Estimates, from a fitted model

Each compound, then its ML-estimated thermal conductivity k [W/(cm K)]
GdO3Sc0.94Yb0.06 | 0.0275
CoGa5Ce3 | 0.0308
Sr5B2As6 | 0.0170
LaCu0.4Te1.8Se0.2 | 0.0084
Fe5SiP3 | 0.0416
Bi2YbSb2 (space group P-3m1, no. 164) | 0.096
Au2Bi2PrCl3O6 | 0.0107
Cu3NbS3.07Se0.93 | 0.0299
Er4CeP12 | 0.0232
LuYLi2H8 | 0.0325
K3InN3 (space group P-3c1) | 0.0210
La0.9PSc0.1 | 0.0216
CuCl0.5O0.5 | 0.0238
Cu4Tl3S4 (space group Pbam, no. 55) | 0.0082
CoHf2O5 | 0.0394
BiZn2O6P | 0.0167
FeSiTeO6 | 0.070
InPdSc (space group F-43m, no. 216) | 0.171
Mo0.57Ho0.43 | 0.169
IF (iodine monofluoride) (space group Cmc21, no. 36) | 0.0114
Ga12SiAg2As3P11 | 0.0268
Ge0.97Ga0.03 | 0.120
Nd4In3Ga3S15 | 0.0116
CdSiSb2 | 0.0468